Estimated by a model fitted to DFT

At the ML-estimated r2SCAN+rVV10 level, Fm$\bar{3}$m PtSn$_2$ (111) on top of Fm$\bar{3}$m Ag (100) shows an ideal work of separation of 1.48 J/m^2.
According to ML-estimated r2SCAN+rVV10, Pm-3m ErMg(100) on P63mc InN(11-20) (remark: this method failed a lab check: work of separation) has an ideal work of separation of 3.31 J/m^2.
At the ML-estimated r2SCAN+rVV10 level, Pmmn Cu$_3$Al (100) on top of Pm$\bar{3}$m TiTc (110) shows an ideal work of separation of 3.92 J/m^2.
According to ML-estimated r2SCAN+rVV10, I-4 Ni3P(110) on Pm-3m LuPd(111) has an ideal work of separation of 2.75 J/m^2.
According to ML-estimated r2SCAN+rVV10, F$\bar{4}$3m CdTe (111)A on top of R$\bar{3}$c Al$_2$O$_3$ (0001) has an ideal work of separation of 0.68 J/m^2.
According to ML-estimated r2SCAN+rVV10, P6$_3$/mmc PdTe (10$\bar{1}$0) on top of Pnma CaZrO$_3$ (001) (remark: this method failed a lab check: work of separation) has an ideal work of separation of 0.59 J/m^2.
According to ML-estimated r2SCAN+rVV10, P6$_3$/mmc PdTe (10$\bar{1}$0) on top of Fdd2 Y$_3$Ge$_5$ (001) has an ideal work of separation of 1.55 J/m^2.
At the ML-estimated r2SCAN+rVV10 level, P6$_3$/mmc Cd (10$\bar{1}$0) on top of I$\bar{4}$2d ZnCN$_2$ (100) (remark: this method failed a lab check: work of separation) shows an ideal work of separation of 0.4 J/m^2.
According to ML-estimated r2SCAN+rVV10, Pa$\bar{3}$ PdAs$_2$ (111) on top of Pm$\bar{3}$m HoRh (111) has an ideal work of separation of 3.4 J/m^2.
At the ML-estimated r2SCAN+rVV10 level, P42/mnm TiO2(101) on I41/amd NbBO4(110) shows an ideal work of separation of 1.72 J/m^2.
At the ML-estimated r2SCAN+rVV10 level, Fm-3m Cu(111) on R-3m Sr3P2O8(01-12) (remark: this method failed a lab check: work of separation) shows an ideal work of separation of 0.73 J/m^2.
According to ML-estimated r2SCAN+rVV10, Si-ended FeSi-structured CoSi (111) covered by TiAl (101) (remark: this method has passed no lab check, and failed one on pairs that react) has an ideal work of separation of 3.79 J/m^2.